Estimates from a network trained on simulations for materials that may not exist

| compound | functional | remark | result |
|---|---|---|---|
| β-Ga1.75In0.25O3/β-Al1.25In0.5Ga0.25O3, coherently strained to (−201)-oriented β-Al1.25Ga0.75O3 | an ML model of a dielectric-dependent hybrid + SOC | this method failed a lab check | conduction band offset E_c(β-Al1.25In0.5Ga0.25O3) − E_c(β-In0.25Ga1.75O3) 0.64 eV |
| PbGe0.5Hf0.5O3/KTaO3, coherently strained to (001)-oriented Ba0.5Pb0.5Hf0.25Sn0.75O3 | an ML model of a dielectric-dependent hybrid + SOC | this method failed a lab check | conduction band offset E_c(KTaO3) − E_c(PbHf0.5Ge0.5O3) -0.47 eV |
| NaNbO3/LaAlO3, coherently strained to (001)-oriented SrSnO3 | an ML model of a dielectric-dependent hybrid + SOC | this method failed a lab check | conduction band offset E_c(LaAlO3) − E_c(NaNbO3) 1.98 eV |
| Ca0.5Pb0.5Zr0.25Hf0.75O3/La0.5Y0.5Al0.5Lu0.5O3, coherently strained to (001)-oriented La0.5Bi0.5Sc0.5Lu0.5O3 | an ML model of a dielectric-dependent hybrid + SOC | this method failed a lab check | conduction band offset E_c(La0.5Y0.5Al0.5Lu0.5O3) − E_c(Ca0.5Pb0.5Zr0.25Hf0.75O3) 1.41 eV |
| PbTiO3/SrSn0.5Zr0.5O3, coherently strained to (001)-oriented NaSbO3 | an ML model of a dielectric-dependent hybrid + SOC | this method failed a lab check | conduction band offset E_c(SrZr0.5Sn0.5O3) − E_c(PbTiO3) 2.71 eV |
| Ag0.5Na0.5NbO3/KSbO3, coherently strained to (001)-oriented LaScO3 | an ML model of a dielectric-dependent hybrid + SOC | this method failed a lab check | conduction band offset E_c(KSbO3) − E_c(Na0.5Ag0.5NbO3) -1.88 eV |
| SrSnO3/SrGeO3, coherently strained to (001)-oriented KTa0.25Nb0.75O3 | an ML model of a dielectric-dependent hybrid + SOC | this method failed a lab check | conduction band offset E_c(SrGeO3) − E_c(SrSnO3) -1.62 eV |
| Ba0.5Ca0.5Hf0.25Ti0.75O3/PbTi0.75Zr0.25O3, coherently strained to (001)-oriented BaSnO3 | an ML model of a dielectric-dependent hybrid + SOC | this method failed a lab check | conduction band offset E_c(PbZr0.25Ti0.75O3) − E_c(Ba0.5Ca0.5Hf0.25Ti0.75O3) -0.09 eV |
| YIn0.75Al0.25O3/KNb0.5Ta0.5O3, coherently strained to (001)-oriented BaSnO3 | an ML model of a dielectric-dependent hybrid + SOC | this method failed a lab check | conduction band offset E_c(KTa0.5Nb0.5O3) − E_c(YAl0.25In0.75O3) -1.64 eV |
| β-Ga2O3/β-Ga0.75Al1.25O3, coherently strained to (001)-oriented β-Al0.75Ga1.25O3 | an ML model of a dielectric-dependent hybrid + SOC | this method failed a lab check | conduction band offset E_c(β-Al1.25Ga0.75O3) − E_c(β-Ga2O3) 1.18 eV |
| LaScO3/BaSnO3, coherently strained to (001)-oriented SrTiO3 | an ML model of a dielectric-dependent hybrid + SOC | this method failed a lab check | conduction band offset E_c(BaSnO3) − E_c(LaScO3) -3.27 eV |
| β-Al0.75In0.5Ga0.75O3/β-Al0.25In0.5Ga1.25O3 on β-Al0.5Ga1.5O3(−201) | an ML model of a dielectric-dependent hybrid + SOC | this method failed a lab check | conduction band offset E_c(β-Al0.25In0.5Ga1.25O3) − E_c(β-Al0.75In0.5Ga0.75O3) -0.24 eV |
| LaSc0.25Al0.75O3/Ag0.5K0.5NbO3, coherently strained to (001)-oriented AgNbO3 | an ML model of a dielectric-dependent hybrid + SOC | this method failed a lab check | conduction band offset E_c(K0.5Ag0.5NbO3) − E_c(LaAl0.75Sc0.25O3) -3.02 eV |
| YScO3/NaSbO3, coherently strained to (001)-oriented SrTiO3 | an ML model of a dielectric-dependent hybrid + SOC | this method failed a lab check | conduction band offset E_c(NaSbO3) − E_c(YScO3) -4.04 eV |
| SrSnO3/NaSbO3, coherently strained to (001)-oriented CaSnO3 | an ML model of a dielectric-dependent hybrid + SOC | this method failed a lab check | conduction band offset E_c(NaSbO3) − E_c(SrSnO3) -1.48 eV |
| β-In0.5Al0.5GaO3/β-Ga0.75Al1.25O3, coherently strained to (−201)-oriented β-Ga2O3 | an ML model of a dielectric-dependent hybrid + SOC | this method failed a lab check | conduction band offset E_c(β-Al1.25Ga0.75O3) − E_c(β-Al0.5In0.5GaO3) 0.93 eV |